Surrogate-model predictions

α-quartz SiO2 in P3221, Sn on Si's site next to a vacancy of Si by ML-estimated DFT-HSE06 → binding energy (positive if they attract) (Sn_Si(0) + v_Si(-1) → Sn_Si–v_Si(-1)) 2.68 eV
fluorite CaF2, defect pair of Sn replacing Ca and H at an interstitial site by ML-DFT-HSE06 → binding energy (positive if they attract) (Sn_Ca(0) + H_i(-1) → Sn_Ca–H_i(-1)) 0.95 eV
ordered Hf0.5Zr0.5O2 in Pc, defect pair of Al replacing Zr and Li at an interstitial site, alloy in an ordered configuration by ML-predicted DFT-HSE06 → binding energy (positive if they attract) (Al_Zr(-1) + Li_i(+1) → Al_Zr–Li_i(0)) 0.86 eV
2H-MoS2, defect pair of N replacing S and C at an interstitial site by surrogate DFT-HSE06 → binding energy (positive if they attract) (N_S(-1) + C_i(+2) → N_S–C_i(+1)) 3.06 eV